# Neural-network predictions for known or invented materials (not calculations)

Calculations on rhombohedral Sc2VIrO6 (space group R3) (for T = 300 K) with ML-r2SCAN+U yield a k_L (no isotope scattering) of 9 W m⁻¹ K⁻¹.
With ML-r2SCAN meta-GGA, we obtain for tetragonal MgPd5Au2 (space group I4/mmm) an ω_p of 4.7 eV.